Product: Ti₀.₉₇Mg₀.₀₃O₂
ML-estimated forbidden gap: 3.34 eV